Every entry in this file is a machine-learned estimate of what the listed functional would return, not a calculated or measured result. Some random noise has been added.

For the Sn-on-Ge substitution at the Ge(110) face beneath a layer of Co (hcp) (remark: an idealized interface), we find the estimated r2SCAN meta-GGA dopant segregation energy (best interface site relative to the semiconductor interior, negative if the interface is preferred) to be about -0.5 eV.
Property: dopant segregation energy (positive if the dopant prefers the semiconductor interior to every interface site); system: one Pt atom in an interstitial position at the interface of Ag on Ge(111) (remark: an idealized interface); estimated r2SCAN meta-GGA value: -1.1 eV.
The estimated r2SCAN meta-GGA functional places the segregation energy (best interface site versus semiconductor bulk, negative values favour pile-up) for the Zn_i defect in the interfacial region of TaB2 (AlB2 type)/Si(001) (remark: an idealized interface) at about -2.32 eV.
Density functional theory with estimated r2SCAN meta-GGA puts the bulk-to-interface segregation energy for the a-SrO/SiGe(001) interface with the Zn_Si substitutional defect (remark: an idealized interface; a learned potential made the glass) at about -0.3 eV.
The estimated r2SCAN meta-GGA result for the best-site segregation energy of the a-Ga2O3/Si3Ge(001) heterointerface hosting an interstitial Ni atom (remark: an idealized interface; a learned potential made the glass) is -0.3 eV.
This section concerns Se on a host lattice site placed at the YIn3-on-Si(110) interface (remark: an idealized interface), whose minimum segregation energy (interface minus semiconductor interior, at the most favourable site) in estimated r2SCAN meta-GGA is -2.82 eV.
Estimated r2SCAN meta-GGA predicts the dopant segregation energy (best interface site relative to the semiconductor interior, negative if the interface is preferred) for Yb on SiGe(001) with an extra Mo atom between lattice sites at the interface (remark: an idealized interface) to be -3.1 eV.
What does estimated r2SCAN meta-GGA give for the best-site segregation energy (interface minus semiconductor interior) of a single In atom replacing Si at the buried interface of Pt2Ge-covered Si(001) (remark: an idealized interface)? about -1.72 eV.
The value we adopt for the estimated r2SCAN meta-GGA interface segregation energy of the Ag_i defect at the interface of Ge(001) with an overlayer of a-Al2Si2O7 (remark: an idealized interface; a learned potential made the glass) is -2.08 eV.
The estimated r2SCAN meta-GGA prediction for the segregation energy per dopant atom of the TaC/Ge(001) interface with the Pt interstitial (remark: an idealized interface) is -3.3 eV.
